Surrogate-model predictions

We ran ML-estimated r²SCAN+rVV10 on the ruthenium diboride-type ruthenium diboride (110)–palladium(001) interface (remark: this method has passed no lab check, and failed one on pairs that react) and found that its reversible work per unit area to separate the interface into two free surfaces is 4.33 J/m^2.
When palladium(110) (Fm$\bar{3}$m)/NdZn(110) (Pm$\bar{3}$m) is calculated with ML-estimated r²SCAN+rVV10, the work per unit area to separate the interface into two free surfaces is 3.89 J/m^2.
When SrSn(010) (Cmcm)/divanadium carbide (010) (Pbcn) is calculated with ML-estimated r²SCAN+rVV10, the work per unit area to separate the interface into two free surfaces is 1.99 J/m^2.
When Pmmm KAuO2(010) on Fm-3m NaCl(110) is calculated with ML-estimated r²SCAN+rVV10, the work per unit area to separate the interface into two free surfaces is 0.24 J/m^2.